At the ML-DFT-r2SCAN level, the (210) Cu1 Li1 surface (space group Fd-3m, no. 227) shows a surface energy of 0.93 J/m².